Estimates for ideal, clean interfaces

{"formula": "LiTl (110)/RbTmO2 (10-14)", "xc": "ML-r2SCAN+rVV10", "remark": "this method failed a lab check: work of separation", "work of separation [J m-2]": 0.8}